Estimates, from a fitted model

Each compound, then its ML-estimated band gap [electronvolts]
BaY2Ti3O10: 3.32
KAs5S8: 2.18
Al0.79In0.21As: 2.14
zinc nitride fluoride: 3.28
BaCoOF: 1.60
LiY4WCl3O8: 3.88
LiCaAs (F-43m): 1.73
AgPrS2: 2.07
GaCuGe2Se4O2: 2.20
Ag4.2Rb0.8SbO4: 2.27
KAsS2: 2.23
Na4GeSe4: 2.47
CuAl0.3Ga0.7Te2: 1.46
CuGe4F18: 4.70
NaHo3SiTe7: 1.20
Gd3HgAlS7: 2.61
K3FeS3: 1.56
K0.9Rb0.1TaO3: 3.53
Cs2Ni3S4: 1.39
Cu1.69Bi0.31O: 1.54
CsZn2AsSe4: 2.03
O0.15C0.85: 2.37
Tm0.2AgB0.8S2: 2.56
CsZnBiSe3: 1.45
Bi3.68Y0.32O7: 2.51
LiCaScF6: 9.80
CaCo0.95Fe0.05O2: 2.54
OsSiSb5.4Zr0.6: 0.16
In2GeZnSe6: 1.99
Sr3Sn2S7: 2.26
cubic TbCr2.8Fe1.2Cu3O12 (Im-3): 0.66
Bi4Ge0.22Si2.78O12 (I-43d): 4.38